1. Be4In6La3Pd17 (space group I-43m): ML-r2SCAN meta-GGA smallest eigenvalue of the unscreened plasma frequency tensor 2.80 eV
2. FeNiScZr (space group P4mm): ML-r2SCAN meta-GGA smallest eigenvalue of the unscreened plasma frequency tensor 4.50 eV